Predictions of a model fitted to DFT for materials that may not exist.

## amorphous gallium-germanium-silicon-tellurium (7 at.% Ga, 15 at.% Ge, 12 at.% Si and 66 at.% Te)
an ML model of a learned potential results
dens.: 4.91 g cm⁻³

## Ba10Ca16Si12Sn (P-31m)
ML-r2SCAN meta-GGA results
electron effective mass: 0.44 m_e

## AgBiSe2 (R-3m, no. 166), H interstitial defect
ML-DD-RSH-CAM results
remark: further charges may be stable
(+1/0) charge transition level above the VBM: 0.64 eV

## Pt(001) deposited on orthorhombic perovskite-structured YAlO3(010)
ML-r2SCAN+rVV10 with HSE06 band edges results
Schottky barrier height for electrons: 4.59 eV